Rough figures, taken from calculations and perturbed at random.

Density functional theory with approximate r²SCAN puts the GB segregation energy E_seg per defect for the Si-doped Ir Σ9(221) grain boundary (interstitial site 1) at -1.19 eV.
Property: GB segregation energy E_seg per defect; system: the W Σ5(310) grain boundary with N at interstitial site 1; approximate r²SCAN (Ansatz, on a learned potential's structure, mesh ang: 32) value: about -1.93 eV.
Method: approximate r²SCAN (Ansatz, on a learned potential's structure, mesh ang: 32); property: GB segregation energy E_seg per defect; structure: the carbon-decorated Σ11(332) boundary in copper (interstitial site no. 1, supercell of 2 base cells); value: about -0.72 eV.
Approximate r²SCAN (VASP, on a learned potential's structure, cutoff ev: 450, mesh ang: 32) puts the GB segregation energy E_seg per defect for a Σ27(115) CSL boundary in iridium with interstice 1 occupied by B, the loose-site host atom replaced by S and the tight-site host atom by Si at about -1.61 eV.
The approximate r²SCAN number for the GB segregation energy E_seg per defect of a Σ3 (111) twin boundary in copper with one host atom replaced by sulfur at the spacious site and one removed from the crowded site per 7 boundary unit cells is 0.11 eV.
At the approximate r²SCAN (Ansatz, relaxing) level, the GB segregation energy E_seg per defect for Ru (11-23) GB structure 2 with S_i at site 1 is about -2.99 eV.
System: a Σ3(112) grain boundary in W with C in hole 1, in a 2-fold cell; functional: approximate r²SCAN (Ansatz, on a learned potential's structure, coarse mesh); GB segregation energy E_seg per defect: about -1.77 eV.
In approximate r²SCAN, the GB segregation energy E_seg per defect associated with a Σ3 twist (110) grain boundary in Cu with S for its roomy atom is about -0.6 eV.
In approximate LDA (VASP, on a learned potential's structure), the GB segregation energy E_seg per defect associated with a Σ13(510) Mo grain boundary with S and O at interstitial sites 1 and 2, respectively is -2.6 eV.
